To the reader: each result here is what a machine-learned model estimates the named functional would give, not a calculation or measurement. Some random noise has been added.

Result for the Zn vacancy next to an interstitial Ag atom in ZnO (P63mc), surrogate HSE06 level, binding energy (energy released when two neutral defects form a neutral pair): about 5.0 eV.
Within surrogate HSE06, the defect-pair binding energy for the N_O substitutional defect adjacent to the Na_Zr substitutional defect in HfZrO4 (remark: all defects neutral) comes to about 1.23 eV.
In this work, the pair binding energy (neutral charge states, negative if unbound) for the Ag_i defect paired with substitutional Si on the Al site at nearest-neighbour distance in wurtzite AlN at the surrogate HSE06 level is 0.8 eV.
Next is In at a site normally held by Zr and the O vacancy side by side in monoclinic ZrO2, where surrogate HSE06 puts the neutral-state binding energy at about 4.2 eV.
Note on the Ti_Zr substitutional defect adjacent to the O monovacancy in ZrSiO4: complex binding energy (sum of the two neutral formation energies minus that of the neutral pair) with surrogate HSE06 is about 0.01 eV.
The surrogate HSE06 neutral-state binding energy for the product of an extra Na atom between lattice sites falling into a single Si vacancy in ZrSiO4 (I41/amd) is 7.2 eV.
In the surrogate HSE06 description of a single Mn interstitial and an extra H atom between lattice sites in adjacent positions in the rutile SnO2 lattice, the defect-pair binding energy (all species neutral, positive for attraction) is about 0.41 eV.
